Ba4SiTe2 (Pbam, no. 55), neutral Te-site vacancy, Te-rich growth conditions; ML-r2SCAN+rVV10; formation energy E_f 4.37 eV
Cs2SnTe4Zn (I-42m, no. 121), neutral Te-site vacancy, Te-rich growth conditions; ML-r2SCAN+rVV10; formation energy E_f 1.48 eV
CuFe2S2Se2Tl (Pm, no. 6), neutral S-site vacancy, S-rich growth conditions; ML-r2SCAN+rVV10; formation energy E_f 2.53 eV
HfNbRu (Pmn21, no. 31), neutral Ru-site vacancy, Ru-rich growth conditions; ML-r2SCAN; formation energy E_f 3.03 eV